Machine-learning estimates for known or invented materials.

crystal, symmetry, theory, estimated electronic band gap of the surface [eV]
Al2CoSe4 (0 0 1), I-4, ML-r²SCAN, 0.60
B2Cd4O25S6 (0001), P-3, ML-r2SCAN+U, 4.34